Rough figures, taken from calculations and perturbed at random.

Result for N on P's site next to N on P's site in zinc-blende GaP (F-43m), approximate hybrid DFT (HSE06) level, binding energy (positive if they attract) (between neutral defects): -0.64 eV.
The top of the highest hop in which the guest moves for Si migration by the vacancy mechanism in ZnSe (F-43m, zinc-blende, on Zn's site, paired with a vacancy of Zn, charge 0), according to approximate hybrid DFT (HSE06), is about 2.38 eV.
The short answer is that the approximate DFT (r2SCAN) transition level above valence band (+1/0) for a nitrogen–fluorine defect pair (N_O–F_O) in rutile germanium oxide (P42/mnm) is 1.01 eV.
Here the electron barrier for the Zr2Si(001) (I4/mcm)/NdPO4(001) (P21/c) interface (remark: this method failed a lab check: a barrier's change between two metals on one substrate; 4f levels left out) is given by approximate r2SCAN+rVV10 with HSE06 band edges as 2.1 eV.
We consider Si(001) covered by NiSi2 (remark: this method failed its lab check), for which the approximate r2SCAN with HSE06 band edges electron barrier is 0.6 eV.
The approximate hybrid DFT (HSE06) data give the metastable transition level above valence band (+2/+1) for Be on In's site next to N on P's site in zinc-blende InP (F-43m) as about 0.84 eV.
System: a nitrogen–nitrogen defect pair (N_O–N_O) in cubic yttrium(III) oxide; functional: approximate hybrid DFT (HSE06); transition level above valence band (+2/+1): 2.9 eV.
